# Machine-learning estimates for possibly hypothetical materials (not first-principles results)

1. YC3ON3 in R3: ML-r2SCAN shifted to the HSE06 gap predicted blueshift of the absorption onset from the bandgap 0.08 eV
2. SrZn2Si3 in Cmcm: ML-DFT-r2SCAN electronic density of states at the Fermi level N(E_F) 0.20 per eV per atom
3. K2GdIO6 in P21/c: ML-DFT-r2SCAN spacing between the uppermost valence band and the next one of like spin 0.00 eV
4. SrCa4S5 in C2/m, at 300 K: ML-r2SCAN+rVV10 isochoric heat capacity per unit volume 1.6 MJ/(m³ K)